{"formula": "MgCN2(11-20) (R-3m)/CuBSe2(101) (I-42d) heterostructure", "xc": "ML-r²SCAN+rVV10 with HSE06 band edges", "valence band lineup (MgCN2 measured from CuBSe2) [eV]": -1.96}
{"formula": "BaPdS2(110) (Cmcm)/ZnSe(100) (F-43m) heterostructure", "xc": "ML-r²SCAN+rVV10 with HSE06 band edges", "valence band lineup (BaPdS2 measured from ZnSe) [eV]": -0.13}
{"formula": "ScN(100) (Fm-3m)/Ar(111) (Fm-3m) heterostructure", "xc": "ML-r²SCAN+rVV10 with HSE06 band edges", "valence band lineup (ScN measured from Ar) [eV]": 6.82}
{"formula": "LaOCl(001) (P4/nmm)/Al2O3(0001) (R-3c) heterostructure", "xc": "ML-r²SCAN+rVV10 with HSE06 band edges", "valence band lineup (LaOCl measured from Al2O3) [eV]": -1.14}